These calculated values have been blurred a little, so none is exact

When diffusion of the Zr_Hf-Vac_Hf complex in monoclinic hafnium oxide (-4 charge state) is calculated with approximate r2SCAN, the migration energy along [0 0 1] is 3.22 eV.
We ran approximate HSE06 on the Ge-vacancy pair (Ge_Si–Vac_C) in 4H-silicon carbide (space group P6_3mc, #186) and found that its (-/2-) thermodynamic transition level above the valence band edge is 2.92 eV.
We ran approximate HSE06 on the Fe-Ga pair (Fe_Ga–Ga_i) in wurtzite gallium nitride (remark: Fe_Ga–Ga_i(+3) has rearranged away from the named sites) and found that its complex binding energy (Fe_Ga^× + Ga_i^••• -> (Fe_Ga-Ga_i)^•••, positive if bound) is 1.56 eV.
We ran approximate HSE06 on the Ca-Ti pair (Ca_Al–Ti_Al) in alpha-alumina (space group R-3c, #167) and found that its complex binding energy (E_F = E_v + E_g/2, positive if bound) is 0.92 eV.
We ran approximate HSE06 on the Ga-S pair (Ga_Si–S_Si) in c-silicon and found that its complex binding energy (neutral defects, positive if bound) is 1.69 eV.
We ran approximate HSE06 on the C-K pair (C_Si–K_i) in α-quartz silica and found that its complex binding energy (C_Si^× + K_i^• -> (C_Si-K_i)^•, positive if bound) is 0.3 eV.
When Zr on Al's site next to a vacancy of Al in wurtzite AlN (space group P63mc) is calculated with approximate HSE06, the (-/2-) thermodynamic transition level above the valence band edge is 2.51 eV.
We ran approximate HSE06 on Sn on C's site next to interstitial H in C (space group Fd-3m) and found that its complex binding energy (n-type limit, E_F = E_c, positive if bound) is -0.48 eV.